# Learned estimates of DFT results for real and hypothetical materials

rhombohedral Ni4La3Ca (R-3m, #166) was studied in ML-r²SCAN, where its Im ε_inter at ħω = 1.25 eV equals 24.1.
rhombohedral Sc2ONb (R-3m, #166) was studied in ML-r²SCAN, where its cell volume per atom equals 16.0 Å³/atom.
CoRh2O4 (Fd-3m) was studied in ML-r²SCAN, where its logarithmic volume derivative of the magnetic moment equals 0.14.
Within ML-r2SCAN+SOC, tetragonal AuYF6 (P42/m, #84) is found to have a spin-splitting energy ΔE (CB) of 0.0 meV.
tetragonal RuLiCs2F6 (P4/mmm, #123) was studied in ML-r²SCAN, where its mh* (∥ c) equals 15.5 m0.
tetragonal AuPt2Cu2CoZr3 (P4/mmm, #123) was studied in ML-r²SCAN, where its Im ε_inter at ħω = 1.5 eV equals 24.6.
Within ML-r2SCAN+rVV10, orthorhombic Pb2Cr3O14N2Se2 (Cmc21, #36) is found to have a K of 44 GPa.
cubic PbCuInRa3O9 (Fm-3m, #225) was studied in ML-r²SCAN, where its net magnetization equals 0.008 T.